Estimates for ideal, clean interfaces

cubic Li2S(111) covered by full-Heusler Co2FeAl(111) was studied in ML-r2SCAN+rVV10 (remark: this method failed a lab check: work of separation), where its work of separation equals 1.73 J/m².